In place of calculations or measurements, all entries below give a machine-learned model's estimate of what the named method would yield. Some random noise has been added.

At the surrogate DFT-r2SCAN level, the segregation energy (dopant energy at the best interface site minus that inside the semiconductor) for Ir2Si on Si(111) with the Nb_i defect at the interface (remark: an idealized interface) is -2.4 eV.
Density functional theory with surrogate DFT-r2SCAN puts the segregation energy (negative when the best interface site is more stable than a site inside the semiconductor) for an interface between Os and Ge(110) containing the Au_i defect (remark: an idealized interface) at -1.96 eV.
Entry for an interstitial boron atom at the plane of contact between NbSi2 (CrSi2 type) and Ge(110) (remark: an idealized interface): surrogate DFT-r2SCAN segregation energy (dopant energy at the best interface site minus that inside the semiconductor) = -3.4 eV.
The interfacial segregation energy that surrogate DFT-r2SCAN assigns to tellurium on the Ge sublattice at the interface of Ge(001) with an overlayer of PtGe2 (remark: an idealized interface) is about -2.60 eV.
The short answer is that the surrogate DFT-r2SCAN bulk-to-interface transfer energy (dopant energy at the best interface site minus that in the semiconductor) for the B_Si substitutional defect at the interface that Si(001) forms with Bi (arsenic type) (remark: an idealized interface) is -0.6 eV.
Method: surrogate DFT-r2SCAN; property: segregation energy per atom (most stable interface position minus a position inside the semiconductor); structure: an interstitial sulfur atom at the interface between Al2Mg2O5 and Si(001) (remark: an idealized interface; a learned potential made the glass); value: -1.9 eV.
At the surrogate DFT-r2SCAN level, the segregation energy (minimum dopant energy over interface sites minus its energy within the semiconductor) for the HfSi2/Ge(001) interface with one tellurium atom in place of a host Ge atom (remark: an idealized interface) is about -3.1 eV.
The entry for substitutional magnesium on the Si site at the plane of contact between Lu5Si3 and Si(001) (remark: an idealized interface) records the surrogate DFT-r2SCAN segregation energy per atom (most stable interface position minus a position inside the semiconductor) as -2.5 eV.
For the interfacial dopant segregation energy for an interstitial tantalum atom located at the Si(111)/Pb boundary (remark: an idealized interface), the surrogate DFT-r2SCAN value is -1.2 eV.
With the surrogate DFT-r2SCAN functional, the interfacial segregation energy (energy at the preferred interface site, taking the semiconductor interior as zero) for the platinum interstitial where Mo (bcc) meets Si(001) (remark: an idealized interface) works out to about -1.9 eV.
Note that the surrogate DFT-r2SCAN interfacial segregation energy for one ruthenium atom in an interstitial position at the interface of Pt2Ge (Fe2P type) on Si(001) (remark: an idealized interface) is about -2.64 eV.
The short answer is that the surrogate DFT-r2SCAN energy of segregation (dopant at the optimal interface site minus dopant in the semiconductor) for the TaYO4/Si(001) interface with tin substituting for Si (remark: an idealized interface; a learned potential made the glass) is -0.18 eV.
System: substitutional indium on the Si site in the interfacial region of YGa/Si(111) (remark: an idealized interface); functional: surrogate DFT-r2SCAN; segregation energy (energy change on moving the dopant from inside the semiconductor to its most stable interface site): -2.0 eV.
Density functional theory with surrogate DFT-r2SCAN puts the interface segregation energy (referenced to the dopant inside the semiconductor, negative if the best interface site attracts it) for tellurium occupying one Ge site at the Ge(001) face beneath a layer of Yb3Si5 (AlB2 type with ordered vacancies) (remark: an idealized interface) at -2.5 eV.
Turning to an interstitial sodium atom at the interface that Si(001) forms with Cr (bcc) (remark: an idealized interface), the surrogate DFT-r2SCAN solute segregation energy (energy with the dopant at its preferred interface site less that with it in the semiconductor) amounts to -2.2 eV.
We report the surrogate DFT-r2SCAN best-site segregation energy for the Se_Si substitutional defect at the Si(110) face beneath a layer of Be (hcp) (remark: an idealized interface) as about -1.94 eV.
